Estimates for ideal, clean interfaces

zinc chloride (110)/RbErS2(10-11) by ML-predicted r2SCAN+rVV10 => W_sep 0.73 J m⁻²
PZT 50/50 (100) [perovskite (110)]/calcium sulfide (100) by ML-predicted r2SCAN+rVV10 => W_sep 1.01 J m⁻²
TbHg(110)/calcium chloride (010) by ML-predicted r2SCAN+rVV10 (remark: this method failed a lab check: work of separation) => W_sep 0.54 J m⁻²
P4/mmm MnGa(001) on Fddd TiGe2(111) by ML-predicted r2SCAN+rVV10 => W_sep 2.93 J m⁻²
C2/m Ni3Sn4(001) on Fm-3m Pd(110) by ML-predicted r2SCAN+rVV10 => W_sep 3.6 J m⁻²
Na(110) on Pd-ended PdCoO2(0001) (delafossite structure) by ML-predicted r2SCAN+rVV10 (remark: this method has passed no lab check, and failed one on pairs that react) => W_sep 1.87 J m⁻²
thorium(IV) phosphide (110)/Cu2CdSiTe4(110) by ML-predicted r2SCAN+rVV10 => W_sep 1.45 J m⁻²
indium monosulfide (010)/RbHoSe2(11-20) by ML-predicted r2SCAN+rVV10 => W_sep 0.67 J m⁻²
pentavanadium trisilicide (101)/potassium selenide (111) by ML-predicted r2SCAN+rVV10 (remark: this method failed a lab check: work of separation) => W_sep 0.89 J m⁻²
silver(100)/molybdenum diselenide (0001) by ML-predicted r2SCAN+rVV10 (remark: this method failed a lab check: work of separation) => W_sep 0.87 J m⁻²
lanthanum dihydride (110)/molybdenum trioxide (100) by ML-predicted r2SCAN+rVV10 (remark: this method failed a lab check: work of separation) => W_sep 3.08 J m⁻²
lead telluride (110)/KLaO2(0001) by ML-predicted r2SCAN+rVV10 => W_sep 0.32 J m⁻²
strontium metatantalate (100)/strontium oxide (100) by ML-predicted r2SCAN+rVV10 => W_sep 0.85 J m⁻²
film of potassium(110) on potassium bromide (001) (rock salt type) by ML-predicted r2SCAN+rVV10 (remark: this method failed a lab check: a work of adhesion's change between two substrates) => W_sep 0.19 J m⁻²
Pnma Ir2Si(001) on P-6m2 ZrTe(10-11) by ML-predicted r2SCAN+rVV10 => W_sep 3.65 J m⁻²
PrCd(100)/nickel antimonide (10-11) by ML-predicted r2SCAN+rVV10 => W_sep 3.08 J m⁻²
Ca3SnO(100)/indium(I) iodide (010) by ML-predicted r2SCAN+rVV10 => W_sep 0.64 J m⁻²
Ni3Sn4(001)/trigonal lanthanum oxide (0001) by ML-predicted r2SCAN+rVV10 (remark: this method failed a lab check: work of separation) => W_sep 0.79 J m⁻²
silicon ditelluride (10-10)/vanadium aluminum carbide (10-10) by ML-predicted r2SCAN+rVV10 => W_sep 1.43 J m⁻²
LaCuO2(01-12)/mercuric fluoride (100) by ML-predicted r2SCAN+rVV10 => W_sep 1.52 J m⁻²
molybdenum diselenide (0001)/hafnium diselenide (0001) by ML-predicted r2SCAN+rVV10 => W_sep 0.29 J m⁻²
LuPd(110)/antimony trisulfide (100) by ML-predicted r2SCAN+rVV10 (remark: this method failed a lab check: work of separation) => W_sep 1.87 J m⁻²
I-42m V3S(100) on P4/mcc NbTe4(110) by ML-predicted r2SCAN+rVV10 => W_sep 2.14 J m⁻²
trinickel phosphide (110)/MgCu2(111) by ML-predicted r2SCAN+rVV10 => W_sep 2.88 J m⁻²